Machine-learning estimates, not calculations

compound, functional, interface separation energy [J/m²]
Zr3AlN(010)/Ti6O(0001), ML-r²SCAN+rVV10, 3.79
YRh2(100)/Lu(10-10), ML-r²SCAN+rVV10, 4.05
I4/mcm Fe2B(211) on Pm-3m VRh3(110), ML-r²SCAN+rVV10, 4.78
Ta3N5(001)/FeAs2(001), ML-r²SCAN+rVV10, 1.82